We used a machine-learned model to estimate what the named method would give for every value below; these are not calculations or measurements. Some random noise has been added.

For Cu3Au(111)/SrO(001) (rock salt structure) with 3.0 S atoms per square nanometre between film and substrate (remark: not checked against measurements), the estimated r2SCAN interfacial work of separation (both surfaces relaxed, impurity retained by the one that binds it more strongly) is 0.6 J/m2.
Density functional theory with estimated r2SCAN+rVV10 puts the relaxed interfacial work of separation for an overlayer of In(101) on TiSi2(010) (C54 structure) with 3.7e14 atoms/cm² of Si at the buried interface (remark: this method has passed no lab check, and failed one on pairs that react) at about 1.5 J/m2.
For a system consisting of a layer of Sn(100) on a substrate of CoSi(110) (FeSi structure) with 4.9 atoms/nm² of N sandwiched between them (remark: not checked against measurements), the estimated r2SCAN work of separation (relaxed separated slabs minus the joined interface, per unit area, with the impurity on its preferred side) is about 1.3 J/m².
In estimated r2SCAN+rVV10, the separation energy per unit area (after relaxation, impurity kept on the side that minimizes the energy) associated with CrB-type TaB(111) covered first with Mn at a coverage of 0.81 ML and then with RuAl(110) (remark: this method has passed no lab check, and failed one on pairs that react) is 4.9 J/m².
For the Cd(0001)/B-ended aluminium diboride-type AlB2(0001) stack with 1 ML of Ti between the layers (remark: this method has passed no lab check, and failed one on pairs that react), we find the estimated r2SCAN+rVV10 interfacial work of separation to be 3.06 J/m².
The value we adopt for the estimated r2SCAN relaxed adhesion energy (work per area to split the interface, minimized over which surface keeps the impurity) of Sn(100) deposited over N at 8.0 atoms per nm² on ReB2(11-20) (rhenium diboride structure) (remark: not checked against measurements) is about 0.9 J/m2.
With exchange and correlation described by estimated r2SCAN, the relaxed work of separation for Sn(100) in contact with matlockite-type LaOBr(001) across an interface containing 6.8 Cl atoms per square nanometre (remark: not checked against measurements) is 0.0 J/m².
The short answer is that the estimated r2SCAN+rVV10 relaxed adhesion energy (work per area to split the interface, minimized over which surface keeps the impurity) for an overlayer of V(110) on Y2O3(110) (bixbyite structure) with 10.1 H atoms per square nanometre at the buried interface (remark: this method failed a lab check: a work of adhesion's change between two substrates) is about 1.3 J/m².
